Estimates for ideal, clean interfaces

| Compound | Functional | Work of separation [J/m²] |
|---|---|---|
| Mo (100) (Im-3m)/ZrNi3 (0001) (P63/mmc) interface | surrogate r2SCAN+rVV10 | 4.16 |